According to ML-DFT (r2SCAN), ScHf4N6 (C2/m) has a shear modulus of 154 GPa.

According to ML-DFT (r2SCAN), SrMg4O5 (P21/m) has a mean electron effective mass of 0.44 electron masses.

At the ML-DFT (r2SCAN) level, melt-quenched amorphous La-Al-Sc-O (cation ratio La:Al:Sc = 48:28:24) (remark: a learned potential made the glass) shows a static dielectric constant of 19.9.

At the ML-DFT (r2SCAN) level, orthorhombic SmCrO3 shows a hole mass of 4.5 m_e.

According to ML-hybrid DFT (HSE06), Zn2TaN3(20-1) (C2/c) (from the bulk band edges) has an ionization potential of 5.77 eV.

At the ML-hybrid DFT (HSE06) level, BaCrSeO6 (C2) shows an electronic permittivity of 3.77.

At the ML-DFT (r2SCAN) level, Fe5Si3 on Si(110) shows an interface energy of 1.78 J/m².

According to ML-r2SCAN+rVV10 with HSE06 band edges, hexagonal ZrB2(11-20) on top of orthorhombic Ag2GeO3(011) (remark: this method failed a lab check) has an electron barrier of -0.09 eV.

At the ML-DFT (r2SCAN) level, Sr4Ca2Ta3Rh3O18 (Fm-3m) shows an electronic permittivity by r2SCAN of 5.50.

According to ML-r2SCAN+rVV10 with HSE06 band edges, cubic FeCo(110) on top of hexagonal CaTa4O11(11-20) (remark: this method failed a lab check) has an electron barrier of 1.38 eV.

According to ML-DFT (r2SCAN), the point defect V_N⁰ in MgTa2N4 (P41212) (μ_N at the N-rich limit) has a formation energy of 2.82 eV.

According to ML-hybrid DFT (HSE06), La4Co3O10 (Fmm2) has a predicted band gap of 0.00 eV.

According to an ML model of a learned potential, melt-quenched amorphous Al-Sr-O (cation ratio Al:Sr = 79:21) has a density of 3.26 g/cm³.

According to ML-RPBE, ScCoSn2(111) (Cmcm) has an adsorption energy of O by RPBE of -1.01 eV.

At the ML-DFT (r2SCAN) level, Zr3Ir on Si(111) shows an interface energy of -0.49 J/m².

At the ML-HSE06 with spin-orbit coupling where it matters, averaged at 300 K, over all directions level, Ag2Ga2S3Se (C2) shows a mean hole mass in HSE06 of 0.86 mₑ.

At the ML-r2SCAN+rVV10 level, Sr3Bi2O(150) (Cmcm) shows a work function of 3.51 eV.

At the ML-DFT (r2SCAN) level, Ti5O4(-221) (P-1) shows a work function of 2.93 eV.

At the ML-DFT (r2SCAN) level, the (001) surface of PdVCo (P4/nmm) shows a surface energy of 1.44 J/m².

At the ML-r2SCAN with HSE06 band edges level, V on Mg's site in Mg2Te3O8 (P63mc) (in the growth that favours it most) (remark: further charges may be stable) shows a formation energy with Fermi level in mid gap of 1.10 eV.

At the ML-DFT (r2SCAN) level, Zr4Co3Si (Amm2) shows a predicted band gap of 0.00 eV.

According to ML-DFT (r2SCAN), Li2CaSiO4(211) (I-42m) has an ionization potential of 5.31 eV.

According to ML-DFT (r2SCAN), Ba2Y2Mg (I4/mmm) has a shear modulus of 12.2 GPa.

At the ML model of the study of adsorption in HSE06 (starting from r2SCAN's structures) level, the (-121) surface of GaZr9N9 (P-1) shows an adsorption energy of O by HSE06 of -1.36 eV.

At the ML-DFT (PBEsol) level, Al4SiC2 (Pm) shows a predicted band gap of 0.00 eV.

According to ML-DFT (r2SCAN), La2Pd2Ga (Immm) has a plasma frequency of 3.59 eV.

At the ML-DFT (r2SCAN) level, Bi2AuSbO6 (P21/c) shows a hole mass of 2.20 m_e.

According to ML-r2SCAN+rVV10, bilayer AcTe2S (remark: this method failed a lab check) has a work of separation of 0.367 J/m².

At the ML-r2SCAN+rVV10 level, rock-salt NaI(100) on tetragonal PtS(101) (remark: this method failed a lab check) shows a work of separation of 0.53 J/m².

At the ML-RPBE level, CeNiZn2(112) (Cmcm) shows an adsorption energy of N by RPBE of -1.02 eV.

At the ML-r2SCAN+rVV10 with HSE06 band edges level, tetragonal TiAlN2(001) [rock salt (100)] on top of cubic CaO(100) (remark: this method failed a lab check) shows an electron barrier of 0.66 eV.

At the ML-r2SCAN+rVV10 level, Sc5Se7 (C2/m) shows a shear modulus of 40.8 GPa.